According to ML-r²SCAN, the largely disordered BeZn–Al$_{2}$O$_{3}$ interface (remark: a learned potential made the glass; this method failed a lab check) has an effective work function of 3.9 eV. According to ML-r2SCAN+rVV10, cubic Bi$_{4}$Si$_{3}$O$_{12}$(100)/cubic Ni$_{3}$Ge(111) (remark: this method failed a lab check) has a work of separation of 1.2 J/m². According to ML-GGA-PBEsol, the (210) facet of MgHfNiZn [F$\bar{4}$3m] has a work function of 3.8 eV. At the ML-r2SCAN on a learned potential's paths level, vacancy-mediated copper self-diffusion in tricopper germanide [Pmmn] (path: the easiest) shows a migration barrier of 0.5 eV. At the ML-r2SCAN+rVV10 with HSE06 band edges level, the Mg(10$\bar{1}$0)–ML SnS$_{2}$ interface (remark: this method failed a lab check) shows an electron barrier of 0.4 eV. According to ML-r²SCAN, Sr2Y5CoRu6 [R-3m] has a shear modulus of 29 GPa. At the ML-HSE level, the point defect Ga$_\text{i}$ in Mg$_{2}$Ga$_{6}$O$_{11}$ [Pnnm] (remark: further charges may be stable) shows a transition level above valence band (+1/0) of 4.6 eV. At the ML model of a dielectric-dependent hybrid + SOC level, the junction between β-In$_{0.5}$Al$_{0.5}$GaO$_{3}$ and β-Ga$_{1.75}$In$_{0.25}$O$_{3}$ on a (010) β-Al$_{0.5}$In$_{0.25}$Ga$_{1.25}$O$_{3}$ substrate (remark: this method failed a lab check) shows an electron barrier from the first layer into the second of -0.1 eV. According to ML-r2SCAN+rVV10, amorphous P40Zr37Ti23 oxide (remark: a learned potential made the glass) has a formation energy of -3.1 eV/atom. At the ML-r2SCAN with HSE06's shift level, amorphous Bi66Ti20Hf14 oxide (remark: a learned potential made the glass; this method failed a lab check) shows a predicted Tauc gap of 3.4 eV. At the ML-r2SCAN+rVV10 level, FeSnSb [Pmn21] shows a formation energy of 0.1 eV/atom. According to ML-r²SCAN, MgNpO$_{4}$ [Cmmm] has a hole mass of 16 m_e. According to ML-r2SCAN+rVV10, amorphous In79Hf14Fe7 oxide (remark: a learned potential made the glass) has a density of 7.2 g/cm³. At the ML-r2SCAN+rVV10 level, Si$_{2}$Hg$_{9}$Te$_{8}$H$_{6}$O$_{34}$ [P$\bar{1}$] shows a bulk modulus of 47 GPa. According to ML-r²SCAN, lead lutetium tantalate [P2$_{1}$/c] has a mean linear thermal expansion at 300 K of 7 ppm/K. At the ML-HSE level, Na$_{3}$MnCl$_{6}$ [P2$_{1}$/c] shows a predicted band gap of 1.8 eV.